Estimated by a model fitted to DFT

[ML-HSE06] baddeleyite (ZrO2), Ni on Zr's site next to Sr on Zr's site (remark: shallow levels aren't counted): thermodynamic -2/-3 level above the valence band = 2.21 eV